| Compound | Space group | Case | Functional | Remark | Result |
|---|---|---|---|---|---|
| monoclinic C₉H₁₃NO₆S | P2₁, monoclinic | - | ML-r2SCAN+rVV10 | - | electron effective mass 6.4 electron masses |
| Bi3N on amorphous SiO2 | - | - | ML-r2SCAN meta-GGA | a learned potential made the glass | unrelaxed work of separation 0.19 J/m² |
| tetragonal Sc₁₃Fe₇C₄Se₁₀ (001) surface | I4̄2m, tetragonal | - | ML-BEEF-vdW, on RPBE's structures | - | adsorption energy of H by BEEF-vdW -0.15 eV |
| triclinic C₃₂H₁₆GeI₂N₈ | P1̄, triclinic | - | ML-r2SCAN+rVV10 | - | hole mass 3.4 m_e |
| tetragonal Cs₇Ba₁₀Ca₇V₂H₂₁S₁₅ (201) surface | P4̄2₁m, tetragonal | - | ML-r2SCAN meta-GGA | - | ionization energy 3.47 eV |
| MgZnBi4Se8 | Fd-3m | - | ML-r2SCAN+rVV10 | without LO-TO splitting | highest zone-center phonon 239 cm⁻¹ |
| bcc Hf | - | isolated Fe impurity | ML-r2SCAN meta-GGA | - | heat of solution from its element 0.79 eV |
| tetragonal sodium oxide (Na₄O₃) | I4₁/amd, tetragonal | (112) surface, from the bulk band edges | ML-r2SCAN meta-GGA | - | ionization energy 2.54 eV |
| rhombohedral aluminum rhodium oxide (AlRhO₃) | R3̄, rhombohedral | (0001) surface, from the bulk band edges | ML-HSE06 hybrid DFT | - | ionization energy 6.45 eV |
| amorphous Sc81H12Co7 at 2.886 g/cm³ | - | - | ML-r2SCAN+rVV10 | a learned potential made the glass | formation energy 0.07 eV/atom |
| InₓGa₁₋ₓAs (x = 0.25)/AlAs₁₋ₓSbₓ (x = 0.75) heterojunction grown on GaSb(001) | - | - | ML-HSE06+SOC | this method failed a lab check | hole barrier from the first layer into the second 0.18 eV |
| trigonal Cs₂K₂PuSnF₁₂ | P3̄1c, trigonal | absolute temperature 300 K | ML-r2SCAN+U | - | isotopically pure lattice thermal conductivity 0.67 W/(m K) |